Estimated by a model fitted to DFT

[surrogate r2SCAN+rVV10] W(100) (Pm-3n) on top of tetragonal In(110): work of separation = 3 J/m²
[surrogate r2SCAN+rVV10] orthorhombic KNbO₃(100) on top of cubic CoO(100): work of separation = 0.6 J/m²